Surrogate-model predictions

Q: What does surrogate r2SCAN give for Fe interstitial [0] in HfO2 (Pca21) (polar orthorhombic)?
A: The diffusion barrier is 1.57 eV.

Q: What does ML-estimated r2SCAN give for Cd on the Si site paired with a Si vacancy with charge -2 in 4H-SiC?
A: The hopping barrier for long-range diffusion is 3.69 eV.